Machine-learning estimates, not calculations

We ran estimated r2SCAN+rVV10 on MoC(10-10) (P-6m2)/ZnSe2(100) (Pa-3) (remark: this method failed a lab check: work of separation) and found that its ideal work of separation (W_sep) is 1.44 J/m².
We ran estimated r2SCAN+rVV10 on Ba3MgNb2O9(0001) (P-3m1)/NiPS3(001) (C2/m) and found that its ideal work of separation (W_sep) is 0.57 J/m².
When P21/m MoTe2(001) on Pm-3m Ti3InN(100) is calculated with estimated r2SCAN+rVV10, the ideal work of separation (W_sep) is 1.28 J/m².
When P-6m2 TaN(10-10) on F-43m AlSb(111)B is calculated with estimated r2SCAN+rVV10 (remark: this method failed a lab check: work of separation), the ideal work of separation (W_sep) is 0.86 J/m².
When NbN(10-10) (P-6m2)/Ni(110) (Fm-3m) is calculated with estimated r2SCAN+rVV10, the ideal work of separation (W_sep) is 2.92 J/m².
We ran estimated r2SCAN+rVV10 on Nb(111) (Im-3m)/MgO(100) (Fm-3m) (remark: this method failed a lab check: work of separation) and found that its ideal work of separation (W_sep) is 0.97 J/m².
When Mo3Si(100) (Pm-3n)/Nb3Si2(100) (P4/mbm) is calculated with estimated r2SCAN+rVV10, the ideal work of separation (W_sep) is 4.66 J/m².
We ran estimated r2SCAN+rVV10 on BaAgP(0001) (P6_3/mmc)/LaNbO4(22-1) (C2/c) and found that its ideal work of separation (W_sep) is 0.64 J/m².
We ran estimated r2SCAN+rVV10 on FePt(101) (P4/mmm)/ZrB12(111) (Fm-3m) and found that its ideal work of separation (W_sep) is 4.69 J/m².
When P-6m2 TaN(10-10) on I4/mcm Fe2B(211) is calculated with estimated r2SCAN+rVV10, the ideal work of separation (W_sep) is 2.44 J/m².
We ran estimated r2SCAN+rVV10 on Fm-3m Ni(110) on I4/mmm Bi2O2Te(103) (remark: this method failed a lab check: work of separation) and found that its ideal work of separation (W_sep) is 2 J/m².
We ran estimated r2SCAN+rVV10 on Fm-3m SrSe(100) on Fm-3m Li2Se(111) and found that its ideal work of separation (W_sep) is 0.39 J/m².